Machine-learning estimates, not calculations

Within ML-HSE06, C on Hf's site next to S on O's site in ferroelectric orthorhombic HfO2 (remark: shallow levels aren't counted) is found to have a position of the +6/+4 level above the VBM of 1.01 eV.

Within ML-predicted HSE06, a complex of the gallium vacancy and an oxygen interstitial in hexagonal GaN (remark: shallow levels aren't counted) is found to have a (+2/+1) level measured from the valence band maximum of 0.21 eV.